Read every value below as a machine-learned estimate of what the stated method would give, not as a calculation or measurement. Some random noise has been added.

With the surrogate HSE06 functional, the pair binding strength (energy by which the neutral pair lies below its separate neutral constituents) for a pair of adjacent defects in diamond comprising a single Ti atom replacing C and an extra F atom between lattice sites works out to about 3.9 eV.
The value we adopt for the surrogate HSE06 binding energy (drop in energy from two distant neutral defects to one neutral pair) of the H-on-O substitution as a nearest neighbour of a single Hf interstitial in rutile GeO2 is 0.80 eV.
For reference, the surrogate HSE06 association energy (energy released on pairing, with all species neutral) for the first-neighbour pair formed by Cu on the Zn sublattice and a single Cl interstitial in ZnSe (F-43m) is 1.09 eV.
Within the surrogate HSE06 approximation, the defect-defect binding energy for interstitial vanadium with one Sr atom in place of a host Hf atom as its nearest neighbour in hafnon, HfSiO4 (remark: all defects neutral) takes the value 7.2 eV.
In surrogate HSE06, the binding energy (energy released when two neutral defects form a neutral pair) associated with the Pd_i defect in the first coordination shell of interstitial Sc in anatase TiO2 is about 0.49 eV.
At the surrogate HSE06 level, the binding energy (separated minus paired, all defects neutral) for a pair of adjacent defects in rutile GeO2 comprising the Co interstitial and one Co atom in place of a host Ge atom is 3.7 eV.
The surrogate HSE06 functional places the pairwise binding energy for a complex of the B monovacancy and the W-on-B substitution at nearest-neighbour separation in zinc-blende BAs (remark: all defects neutral) at about 0.6 eV.
